Approximate values from a learned model for materials that may not exist (not simulated directly).

Task: estimate the ML-r2SCAN+D3 result for gallium-silicon-tellurium glass (24 at.% Ga, 5 at.% Si and 71 at.% Te) (remark: a learned potential made the glass).
Answer: energy of formation -0.12 eV/atom